Learned estimates of DFT results for real and hypothetical materials.

ML-DFT-r2SCAN predicts that Tb5YN4 [C2/m] has a bulk elastic modulus of 109 GPa.
ML-r2SCAN+rVV10 gives KCaBr2Cl [No. 63] a bulk elastic modulus of 22.6 GPa.
ML-r2SCAN+rVV10 predicts that Cs4OBr2 [No. 65] has a bulk elastic modulus of 12.1 GPa.
ML-r2SCAN+rVV10 predicts that NaLuO2 [No. 188] has a bulk elastic modulus of 105 GPa.
ML-r2SCAN+rVV10 predicts that Ca2AgHgGeBi [No. 156] has a bulk elastic modulus of 51.3 GPa.
ML-DFT-r2SCAN gives Pu2Pt2In [No. 127] a bulk elastic modulus of 101 GPa.
ML-r2SCAN+rVV10 predicts that Ca4SnAs4 [No. 114] has a bulk elastic modulus of 47.2 GPa.
ML-DFT-r2SCAN predicts that Mg16Ga7AlP8N32 [No. 8] has a bulk elastic modulus of 165 GPa.